Surrogate-model predictions

- RuAl(110) on V2O5(001) (shcherbinaite structure): ML-r²SCAN+rVV10 (remark: this method failed a lab check: a work of adhesion's change between two substrates) work of separation (WoS) 1.4 J m⁻²
- zinc selenide (110) [F4̄3m] with a tantalum nitride (101̄0) [P6̄m2] overlayer: ML-r²SCAN+rVV10 (remark: this method failed a lab check: work of separation) work of interfacial separation 0.4 J m⁻²
- CoGa(110) [Pm3̄m] with an yttrium diboride (101̄1) [P6/mmm] overlayer: ML-r²SCAN+rVV10 work of interfacial separation 2.6 J m⁻²
- I4/m Ti5Se4(110) on P6/mmm SrPd5(10-10): ML-r²SCAN+rVV10 work of interfacial separation 2.3 J m⁻²
- gold(111) coating on titanium disilicide (001) (C54 type): ML-r²SCAN+rVV10 (remark: this method has passed no lab check, and failed one on pairs that react) work of separation (WoS) 2.4 J m⁻²
- antimony telluride (0001) [R3̄m] with a thorium monotelluride (111) [Pm3̄m] overlayer: ML-r²SCAN+rVV10 (remark: this method failed a lab check: work of separation) work of interfacial separation 2.2 J m⁻²
- Pt₃Si(101̄) [C2/m] with a tungsten carbide (101̄1) [P6̄m2] overlayer: ML-r²SCAN+rVV10 work of interfacial separation 4.4 J m⁻²
- palladium(100) [Fm3̄m] with a scandium monosulfide (100) [Fm3̄m] overlayer: ML-r²SCAN+rVV10 work of interfacial separation 2.9 J m⁻²